Machine-learning estimates, not calculations

formula & space group & case & functional & remark & (-/3+) charge transition level above the VBM [eV] \\
\hline
HZO (HfZrO$_{4}$) & Pc, no. 7 & Ta-on-Zr substitution paired with a C-on-O substitution, ordered mixed crystal & surrogate DFT-HSE06 & shallow levels aren't counted & 2.83 \\